| compound | symmetry | functional | VLT (10 nm film) [%] |
|---|---|---|---|
| Sc2Ir4AlSi3 | P-4m2 | ML-r²SCAN | 25.8 |
| ScYBa | I4mm | ML-r²SCAN | 33.1 |
| Sr2PtMn3Al4 | P-4m2 | ML-r²SCAN | 30.8 |
| SnRu3C | Pm-3m | ML-r²SCAN | 16.0 |
| Au8IrSc3 | R3m | ML-r²SCAN | 22.8 |
| ZrNi2Au | I-4m2 | ML-r²SCAN | 14.4 |
| Pd8MgSr3 | R3m | ML-r²SCAN | 29.6 |
| Nb2Mg2SrTe5Se3 | P4mm | ML-r2SCAN+rVV10 | 52.7 |
| In2Ba5As | I4/mcm | ML-r²SCAN | 39.3 |
| InHfRu2 | P4/mmm | ML-r²SCAN | 24.5 |
| IrCoCuSe4 | Imma | ML-r²SCAN | 31.6 |
| IrNi3Ge4 | Pm | ML-r²SCAN | 21.6 |
| NiGaSi | P4/nmm | ML-r²SCAN | 40.6 |
| TlIn2GePd | P2/m | ML-r²SCAN | 17.0 |
| HfZr5Au6 | Cmmm | ML-r²SCAN | 38.5 |
| RhMg | Immm | ML-r²SCAN | 26.8 |
| AuTl2 | I4/mcm | ML-r²SCAN | 20.6 |
| Pu9I2 | P21/m | ML-r2SCAN+rVV10 | 21.8 |
| In2Ni3Ca3 | Pnma | ML-r²SCAN | 31.3 |
| AgIn11ZnSrBaGe11 | P31m | ML-r²SCAN | 16.7 |
| Bi3Au4As | Pm-3m | ML-r2SCAN+rVV10 | 14.8 |
| CaPdGaZn | R3m | ML-r²SCAN | 51.1 |
| Al9FeSr | P63/mmc | ML-r²SCAN | 12.7 |
| In3ZrSc2 | Cmmm | ML-r²SCAN | 25.6 |